Approximate values from a learned model for real and hypothetical materials (not calculations).

crystal & space group & theory & static dielectric constant \\
\hline
MnO4W & C2/m & ML-r2SCAN+U and HSE06 & 9.2 \\